These calculated values have been blurred a little, so none is exact.

With approximate HSE06, the metastable (+/0) charge transition level above the VBM for the P vacancy paired with substitutional S on the P site (VP–SP) in zinc-blende indium monophosphide (remark: the host may rearrange around S_P–v_P(0)) is about 0.6 eV.
The approximate HSE06 metastable (2-/3-) charge transition level above the VBM for the O vacancy paired with substitutional F on the O site (VO–FO) in C-type scandium sesquioxide is 5.50 eV.
[approximate r2SCAN] The metastable (2+/+) charge transition level above the VBM for the O vacancy paired with substitutional F on the O site (VO–FO) in wurtzite zinc monoxide is -0.44 eV.
Question: For substitutional N on the O site paired with substitutional N on the O site (NO–NO) in zircon (ZrSiO4), what is the metastable (2+/+) charge transition level above the VBM in approximate HSE06? Answer: 2.0 eV.
Using approximate r2SCAN, we find that the metastable (5+/4+) charge transition level above the VBM for substitutional Ta on the Zr site paired with substitutional C on the O site (TaZr–CO) in monoclinic zirconium(IV) oxide (No. 14) is about 1.56 eV.
For substitutional Ta on the Zr site paired with substitutional N on the O site (TaZr–NO) in m-zirconium(IV) oxide, we find the approximate HSE06 metastable (+/0) charge transition level above the VBM to be 1.3 eV.
